Estimated by a model fitted to DFT

According to ML-estimated r²SCAN+rVV10, Fe (110) on top of B-terminated HfB2 (0001) (remark: this method has passed no lab check, and failed one on pairs that react) has a separation work of 5.1 J m⁻².

At the ML-estimated r²SCAN+rVV10 level, YNi2 (100) (Fd-3m)/Ni3B (011) (Pnma) shows an ideal work of separation (W_sep) of 3.74 J m⁻².